These notes report only estimates from a machine-learned model of what the named methods would give, not calculations or measurements. Some random noise has been added.

Evaluating the relaxed film-substrate work of separation for Pd(111) bonded to In2O3(11-20) (corundum structure) with Mg at a dose of 5.4e14 cm^-2 in between (remark: this method failed a lab check: a work of adhesion's change between two substrates) with surrogate r2SCAN+rVV10 gives 2.10 J/m².
Result for a film of Au(111) on CrB-type VB(101) with 0.89 ML of P at the interface (remark: this method has passed no lab check, and failed one on pairs that react), surrogate r2SCAN+rVV10 level, relaxed separation energy per unit area: 1.0 J/m2.
The surrogate r2SCAN+rVV10 number for the work of separation (relaxed, with the impurity staying on whichever surface gives the lower energy) of the Ta(110)/Pd2Si(10-11) (Fe2P structure) boundary decorated with P at an areal density of 7.0 nm^-2 (remark: this method has passed no lab check, and failed one on pairs that react) is 1.9 J/m2.
For Al(001) on Mo2C(110) (ζ-Fe2N structure) with Si at a dose of 2.5e14 cm^-2 between them (remark: not checked against measurements), we find the surrogate r2SCAN work of separation (relaxed separated slabs minus the joined interface, per unit area, with the impurity on its preferred side) to be 2.9 J/m2.
Evaluating the relaxed work of separation (cost per unit area of detaching the film, with the impurity on the more favourable face) for Ta(110) on wurtzite-type BeO(11-20) with an amount of S equivalent to 1/2 ML where the two meet (remark: this method failed a lab check: a work of adhesion's change between two substrates) with surrogate r2SCAN+rVV10 gives about 0.5 J/m2.
Modelling an overlayer of Pt(001) on X1 oxyorthosilicate-type La2SiO5(100) with an amount of Si equivalent to 1.08 ML at the buried interface (remark: not checked against measurements) with surrogate r2SCAN, one finds that the relaxed work of adhesion is about 0.9 J/m².
The value we adopt for the surrogate r2SCAN film-substrate work of separation (including relaxation, with the impurity remaining on the surface where it is more stable) of the Sn(100)/NbN(001) (rock salt structure) interface after the addition of 2.1 atoms of B per square nanometre (remark: not checked against measurements) is 1.0 J/m².
Turning to Co(0001) bonded to PdCoO2(01-12) (delafossite structure) with an amount of F equivalent to 1/3 ML in between (remark: this method has passed no lab check, and failed one on pairs that react), the surrogate r2SCAN+rVV10 relaxed interfacial work of separation amounts to 1.1 J/m2.
Entry for bismite-type Bi2O3(-101) covered first with Al at 1/2 monolayer coverage and then with Ni(111) (remark: not checked against measurements): surrogate r2SCAN relaxed film-substrate work of separation = 1.84 J/m².
Surrogate r2SCAN+rVV10 predicts the impurity-modified work of separation for the interface between Mg(0001) and rock salt-type NbC(001) containing a sheet density of 2.7e14 F atoms per cm² (remark: this method has passed no lab check, and failed one on pairs that react) to be 1.5 J/m².
In surrogate r2SCAN, the work of separation associated with rock salt-type ZrC(001) coated with W(110), with 5.7 F atoms per square nanometre at the boundary (remark: not checked against measurements) is 1.2 J/m².
The surrogate r2SCAN functional places the work of separation for Zn(0001) on TiO2(110) (rutile structure) with an amount of S equivalent to 1/3 ML where the two meet (remark: not checked against measurements) at 0.73 J/m².
We report the surrogate r2SCAN+rVV10 work of separation after relaxation for bixbyite-type In2O3(110) covered first with an amount of F equivalent to 0.58 ML and then with Ni(001) (remark: this method failed a lab check: a work of adhesion's change between two substrates) as 1.1 J/m².
With exchange and correlation described by surrogate r2SCAN, the relaxed work of separation for an overlayer of Au(111) on rock salt-type NbN(001) with 12.2 B atoms per square nanometre at the buried interface (remark: not checked against measurements) is about 1.4 J/m2.
Property: relaxed work of separation (cost per unit area of detaching the film, with the impurity on the more favourable face); system: a film of Au(111) on B-ended NbB2(0001) (aluminium diboride structure) with an amount of Cl equivalent to 0.85 ML at the interface (remark: this method has passed no lab check, and failed one on pairs that react); surrogate r2SCAN+rVV10 value: 1.3 J/m2.
The surrogate r2SCAN+rVV10 prediction for the work of adhesion (energy per area to part the interface into relaxed surfaces, leaving the impurity where the energy is lower) of the Pd(001)-on-TaN-ended TaN(10-11) (tungsten carbide structure) interface carrying 11.1 atoms/nm² of Cr (remark: this method has passed no lab check, and failed one on pairs that react) is about 4.66 J/m².
